Machine-learning estimates, not calculations

{"compound": "Pm-3m HoTl(111) on C2/m TaSb2(10-1)", "method": "ML-estimated r2SCAN+rVV10", "W_sep [J/m^2]": 2}
{"compound": "ZrC(100) [Fm-3m] on top of KPrS2(10-14) [R-3m]", "method": "ML-estimated r2SCAN+rVV10", "remark": "this method failed a lab check: work of separation", "W_sep [J/m^2]": 0.63}
{"compound": "Re(0001)–orthorhombic perovskite-structured YAlO3(001) interface", "method": "ML-estimated r2SCAN+rVV10", "remark": "this method failed a lab check: a work of adhesion's change between two substrates", "W_sep [J/m^2]": 1.74}
{"compound": "ScGe(010) [Cmcm] on top of Zr(0001) [P63/mmc]", "method": "ML-estimated r2SCAN+rVV10", "W_sep [J/m^2]": 2.66}
{"compound": "Pbca HfO2(011) on Pna21 CdP2(110)", "method": "ML-estimated r2SCAN+rVV10", "W_sep [J/m^2]": 1.19}
{"compound": "I4/m CsAgO(110) on Pm-3m RbAu(100)", "method": "ML-estimated r2SCAN+rVV10", "W_sep [J/m^2]": 0.36}
{"compound": "NbN(100) [Fm-3m] on top of CdO(100) [Fm-3m]", "method": "ML-estimated r2SCAN+rVV10", "remark": "this method failed a lab check: work of separation", "W_sep [J/m^2]": 1.53}
{"compound": "ZrH2(101) [I4/mmm] on top of Cu3Sn(100) [Pmmn]", "method": "ML-estimated r2SCAN+rVV10", "W_sep [J/m^2]": 1.91}
{"compound": "AlGaAs2(100) [P-4m2] [zincblende (110)] on top of Si3N4(10-10) [P31c]", "method": "ML-estimated r2SCAN+rVV10", "W_sep [J/m^2]": 1.81}
{"compound": "Li3NbO4(110) [I-43m] on top of AgBr(110) [Fm-3m]", "method": "ML-estimated r2SCAN+rVV10", "W_sep [J/m^2]": 0.47}
{"compound": "Co2Si(001) [Pnma] on top of Nb2C(100) [Pnma]", "method": "ML-estimated r2SCAN+rVV10", "W_sep [J/m^2]": 4.65}
{"compound": "Ca(100) [Fm-3m] on top of Au(111) [Fm-3m]", "method": "ML-estimated r2SCAN+rVV10", "W_sep [J/m^2]": 2.77}
{"compound": "Rb2Se3(110) [Cmc21] on top of Si(111) [Fd-3m]", "method": "ML-estimated r2SCAN+rVV10", "W_sep [J/m^2]": 0.84}
{"compound": "In(101)–CuAl2-structured Ni2B(112) interface", "method": "ML-estimated r2SCAN+rVV10", "remark": "this method has passed no lab check, and failed one on pairs that react", "W_sep [J/m^2]": 2.63}
{"compound": "Pt(111)–rutile-structured IrO2(101) interface", "method": "ML-estimated r2SCAN+rVV10", "remark": "this method has passed no lab check, and failed one on pairs that react", "W_sep [J/m^2]": 2.15}
{"compound": "Sc(0001)–α-MoB-structured MoB(112) interface", "method": "ML-estimated r2SCAN+rVV10", "remark": "this method has passed no lab check, and failed one on pairs that react", "W_sep [J/m^2]": 4}